- K4OI2 in I4/mmm: ML-r2SCAN+rVV10 phonon free energy Fph(200 K) -19.2 meV atom⁻¹
- Y5Ir2Al in I4/mcm, (001) surface: ML-r2SCAN meta-GGA directionally averaged tensile surface stress 0.20 N/m
- Ba2YPaO6 in P-1: ML-HSE06 hybrid DFT predicted fundamental gap including spin–orbit effects 5.01 eV
- LaSiB in P-6m2: ML-r2SCAN meta-GGA R at λ = 450 nm 44.3 %
- a-Hf0.72Lu0.2Al0.08O0.74N0.74: ML-r2SCAN with HSE06's shift (remark: a learned potential made the glass; this method failed a lab check) index of refraction at 633 nm 2.406
- RbKAgBr3 in C2/m: ML-HSE06 hybrid DFT predicted fundamental gap including spin–orbit effects 3.65 eV
- YMnRh in Imma: ML-r2SCAN meta-GGA density of states at the Fermi level 0.63 per eV per atom
- ZrPtBi in F-43m: ML-r2SCAN meta-GGA modulus of elasticity in tension 72 GPa
- CdBe2S3 in Cc, Be vacancy, in the growth that favours it most: ML-r2SCAN with HSE06 band edges (remark: further charges may be stable) defect formation energy ΔHD,q (q = +2, EF = EV) 1.24 eV
- Cs9K3Bi4P8 in P21: ML-r2SCAN+rVV10 shifted to the HSE06 gap Δn (long-wavelength limit) 0.210
- La3AlIn12 in P4/mmm: ML-r2SCAN meta-GGA density of states at the Fermi level 0.462 per eV per atom
- Sr3LaRu2H12 in P-4m2: ML-r2SCAN meta-GGA net spin moment 0.001 μ_B/atom
- Cu16Sn15MoO48 in P1: ML-r2SCAN+U largest local moment 0.88 Bohr magnetons
- Ba4TiP4 in P-43n: ML-r2SCAN+rVV10 modulus of hydrostatic compression 44 GPa
- NiAu4S3 in P-1: ML-r2SCAN+rVV10 predicted fundamental gap including spin–orbit effects 0.09 eV
- Y8Ni3Te3P3Se7 in Pmmm: ML-r2SCAN+rVV10 minimum unscreened plasma energy over polarizations 0.38 eV